Estimates for ideal, clean interfaces

{"compound": "cubic Co2MnSi(110) on B1 TbTe(100)", "method": "ML-predicted r2SCAN+rVV10", "ideal work of separation (W_sep) [J/m^2]": 1.88}
{"compound": "orthorhombic Ta5B6(010) on orthorhombic Te2SO7(010)", "method": "ML-predicted r2SCAN+rVV10", "remark": "this method failed a lab check: work of separation", "ideal work of separation (W_sep) [J/m^2]": 0.87}
{"compound": "Td-TaIrTe4(001) on L12-ordered CuAu3(100)", "method": "ML-predicted r2SCAN+rVV10", "ideal work of separation (W_sep) [J/m^2]": 1.15}
{"compound": "Mn5Si3-type Y5Si3(0001) on trigonal Ag2BaS2(0001)", "method": "ML-predicted r2SCAN+rVV10", "remark": "this method failed a lab check: work of separation", "ideal work of separation (W_sep) [J/m^2]": 2.51}
{"compound": "monoclinic CuAl(001) on orthorhombic FeB(001)", "method": "ML-predicted r2SCAN+rVV10", "ideal work of separation (W_sep) [J/m^2]": 3.23}
{"compound": "hexagonal LaGa2(10-12) on B1 NdTe(100)", "method": "ML-predicted r2SCAN+rVV10", "ideal work of separation (W_sep) [J/m^2]": 1.4}
{"compound": "rhombohedral Y2C(10-14) on rhombohedral PdCoO2(0001)", "method": "ML-predicted r2SCAN+rVV10", "ideal work of separation (W_sep) [J/m^2]": 4.78}
{"compound": "cubic VH2(110) on rhombohedral AlF3(10-14)", "method": "ML-predicted r2SCAN+rVV10", "remark": "this method failed a lab check: work of separation", "ideal work of separation (W_sep) [J/m^2]": 0.84}
{"compound": "scheelite-type CaZnF4(112) on m-LaVO4(001)", "method": "ML-predicted r2SCAN+rVV10", "ideal work of separation (W_sep) [J/m^2]": 1.21}
{"compound": "Fm-3m LaTe(100) on Pbcn AlTaO4(010)", "method": "ML-predicted r2SCAN+rVV10", "remark": "this method failed a lab check: work of separation", "ideal work of separation (W_sep) [J/m^2]": 1.42}
{"compound": "monoclinic CuNbO3(110) on tetragonal AgInSe2(101)", "method": "ML-predicted r2SCAN+rVV10", "ideal work of separation (W_sep) [J/m^2]": 0.6}
{"compound": "P63/mmc WSe2(0001) on R-3m Bi2Te2Se(0001)", "method": "ML-predicted r2SCAN+rVV10", "ideal work of separation (W_sep) [J/m^2]": 0.27}
{"compound": "CuAu(101)/IrO2(101)", "method": "ML-predicted r2SCAN+rVV10", "remark": "this method has passed no lab check, and failed one on pairs that react", "separation work [J/m^2]": 1.8}
{"compound": "cubic GaN(111)A on rhombohedral YOF(0001)", "method": "ML-predicted r2SCAN+rVV10", "ideal work of separation (W_sep) [J/m^2]": 1.37}
{"compound": "tetragonal Ga2AsP(100) [zincblende (110)] on cubic SrF2(110)", "method": "ML-predicted r2SCAN+rVV10", "ideal work of separation (W_sep) [J/m^2]": 0.84}
{"compound": "hexagonal Zr3Al3C5(0001) on hexagonal K3P(10-10)", "method": "ML-predicted r2SCAN+rVV10", "remark": "this method failed a lab check: work of separation", "ideal work of separation (W_sep) [J/m^2]": 0.53}
{"compound": "orthorhombic HfSi(001) on cubic RhSi(111)", "method": "ML-predicted r2SCAN+rVV10", "ideal work of separation (W_sep) [J/m^2]": 3.51}
{"compound": "Cu3Au-type NbIr3(110) on CuAu-type NbIr(110)", "method": "ML-predicted r2SCAN+rVV10", "ideal work of separation (W_sep) [J/m^2]": 5.85}
{"compound": "orthorhombic TiSi(001) on monoclinic Nb2Se(001)", "method": "ML-predicted r2SCAN+rVV10", "ideal work of separation (W_sep) [J/m^2]": 1.58}
{"compound": "P63/mmc Be(0001) on Pm-3m TiRe(111)", "method": "ML-predicted r2SCAN+rVV10", "ideal work of separation (W_sep) [J/m^2]": 4.69}
{"compound": "I4/mmm In(001) on I-42m Ag2BaGeS4(001)", "method": "ML-predicted r2SCAN+rVV10", "remark": "this method failed a lab check: work of separation", "ideal work of separation (W_sep) [J/m^2]": 0.71}
{"compound": "ReO3-type ScF3(110) on tetragonal CuInS2(110)", "method": "ML-predicted r2SCAN+rVV10", "ideal work of separation (W_sep) [J/m^2]": 1.09}
{"compound": "tetragonal Sn(110) on cubic MgAu(111)", "method": "ML-predicted r2SCAN+rVV10", "ideal work of separation (W_sep) [J/m^2]": 1.59}
{"compound": "rhombohedral CuGaO2(01-12) on orthorhombic Zn2SnO4(001) [spinel (100)]", "method": "ML-predicted r2SCAN+rVV10", "ideal work of separation (W_sep) [J/m^2]": 1.79}
{"compound": "Pt(111) on RuB2(210) (ruthenium diboride structure)", "method": "ML-predicted r2SCAN+rVV10", "remark": "this method has passed no lab check, and failed one on pairs that react", "separation work [J/m^2]": 4.07}
{"compound": "cubic YP(100) on CuAu-type NbIr(101)", "method": "ML-predicted r2SCAN+rVV10", "ideal work of separation (W_sep) [J/m^2]": 2.42}
{"compound": "tetragonal FePt(001) on orthorhombic YCuS2(100)", "method": "ML-predicted r2SCAN+rVV10", "remark": "this method failed a lab check: work of separation", "ideal work of separation (W_sep) [J/m^2]": 1.99}
{"compound": "R-3m MgAl2Se4(0001) on R-3m Ba2NF(0001)", "method": "ML-predicted r2SCAN+rVV10", "ideal work of separation (W_sep) [J/m^2]": 0.45}
{"compound": "tetragonal Mo2N(001) on matlockite-type BaHCl(101)", "method": "ML-predicted r2SCAN+rVV10", "remark": "this method failed a lab check: work of separation", "ideal work of separation (W_sep) [J/m^2]": 1.15}
{"compound": "orthorhombic BiTi8O7(010) on cubic YB6(110)", "method": "ML-predicted r2SCAN+rVV10", "ideal work of separation (W_sep) [J/m^2]": 2.47}
{"compound": "Fm-3m CoO(100) on Ima2 Ba2In2O5(100)", "method": "ML-predicted r2SCAN+rVV10", "ideal work of separation (W_sep) [J/m^2]": 1.17}
{"compound": "P4mm PbTiO3(100) on Pnma BaCu2S2(100)", "method": "ML-predicted r2SCAN+rVV10", "ideal work of separation (W_sep) [J/m^2]": 1.31}